Estimates from a network trained on simulations for possibly hypothetical materials (not first-principles results)

F7 Kr2 Sc1 (No. 99), Kr-site vanadium by ML-HSE06 hybrid DFT (remark: further charges may be stable) → acceptor ionization energy (0/-) 3.96 eV
As4 Cd1 Ge2 Mg1 (No. 82), In_Cd defect by ML-HSE06 hybrid DFT (remark: further charges may be stable) → acceptor ionization energy (0/-) 1.36 eV